According to ML-r²SCAN+rVV10, ZnAlGaTeS₃ [P1, no. 1] has an estimated smallest valence-to-conduction band separation at the same k-point of 2.61 eV.